Properties predicted by machine learning for possibly hypothetical materials (not first-principles results):

ML-DFT (r2SCAN) run on YTaAl (Pnma) finished: least unscreened plasma energy over polarisations = 1.91 eV
ML-DFT (r2SCAN) run on LaCoGa2Ge (I4mm) finished: least unscreened plasma energy over polarisations = 2.88 eV
ML-DFT (r2SCAN) run on orthorhombic In6Au2Cu (Immm) finished: least unscreened plasma energy over polarisations = 7.25 eV
ML-DFT (r2SCAN) run on CaRhGe (P4/nmm) finished: least unscreened plasma energy over polarisations = 3.44 eV